Surrogate-model predictions

{"compound": "SnO2", "system": "mobile interstitial Br with charge -1, rutile", "method": "estimated r2SCAN", "migration energy [eV]": 0.39}
{"compound": "Cu2O", "space_group": "Pn-3m", "system": "diffusing Ru interstitials [+1], cuprite", "method": "ML-r2SCAN", "activation energy for migration [eV]": 0.83}